Neural-network predictions for known or invented materials.

1. monoclinic K3SnOF5 (space group P2_1): ML-r2SCAN electron effective mass 0.65 electron masses
2. Al0.1875Ga0.8125As0.6875P0.3125/In0.4375Al0.5625As0.1875P0.8125 interface, coherently strained to (110)-oriented Ge: ML-HSE06+SOC (remark: this method failed a lab check) hole barrier from the first layer into the second 0.44 eV
3. non-crystalline Ta0.47Lu0.27Ba0.26O1.84: ML-r2SCAN with HSE06's shift (remark: a learned potential made the glass; this method failed a lab check) estimated Tauc gap 5.11 eV
4. rhombohedral KScTe2 (space group R-3m), neutral vacancy on the Te sublattice, Te-rich: ML-r2SCAN+rVV10 formation energy 3.93 eV
5. O-terminated diamond (100)–ErBi interface: ML-r2SCAN with HSE06 band edges (remark: this method failed a lab check; 4f levels left out) electron barrier 3.39 eV
6. tetragonal Sr2Zn4Sn3Ga (space group P-4m2): ML-r2SCAN plasma frequency 4.43 eV
7. non-crystalline Mg0.48Se0.28Te0.18Ga0.06: ML-r2SCAN with HSE06's shift (remark: a learned potential made the glass; this method failed a lab check) estimated Tauc gap 2.14 eV
8. orthorhombic CsBaVTe4 (space group Pnma): ML-r2SCAN bulk modulus 17.0 GPa
9. GeS monolayer on a TaS2 electrode: ML-r2SCAN+rVV10 with HSE06 band edges (remark: this method failed a lab check) electron barrier 2.23 eV
10. cubic HoCu4In (space group F-43m): ML-r2SCAN (remark: 4f levels left out) estimated band gap 0.00 eV
11. AuRh3 (space group Pm-3m): ML-r2SCAN, from the Fermi surface mean plasma frequency 7.29 eV
12. K2Na6B3H12Br3Cl2 (space group Cm): ML-r2SCAN+rVV10 estimated band gap 5.58 eV